ML-r2SCAN+rVV10 shifted to the HSE06 gap predicts that C₉H₁₄BrN (P2₁) has an absorption threshold for vertical transitions at α = 1 μm⁻¹ of 5.14 eV.

ML-r2SCAN shifted to the HSE06 gap predicts that Ta₄Rb₃KP₈O₃₂ (C2/c) has an absorption threshold for vertical transitions at α = 1 μm⁻¹ of 5.37 eV.

ML-r2SCAN shifted to the HSE06 gap predicts that SrPt(AsO4)2 (P-3) has an absorption threshold for vertical transitions at α = 1 μm⁻¹ of 4.34 eV.

ML-r2SCAN+rVV10 shifted to the HSE06 gap gives ThRb₂F₂Cl₄ (I4/mmm) an absorption threshold for vertical transitions at α = 1 μm⁻¹ of 6.96 eV.

ML-r2SCAN+rVV10 shifted to the HSE06 gap predicts that AsTeBr (P3m1) has an absorption threshold for vertical transitions at α = 1 μm⁻¹ of 1.55 eV.

ML-r2SCAN+rVV10 shifted to the HSE06 gap predicts that UIClO₁₀ (Pmmm) has an absorption threshold for vertical transitions at α = 1 μm⁻¹ of 4.06 eV.

ML-r2SCAN shifted to the HSE06 gap predicts that Rb2(OH)F (P21/m) has an absorption threshold for vertical transitions at α = 1 μm⁻¹ of 5.74 eV.

ML-r2SCAN shifted to the HSE06 gap predicts that BaCuGeO₃F₂ (Pbcm) has an absorption threshold for vertical transitions at α = 1 μm⁻¹ of 4.41 eV.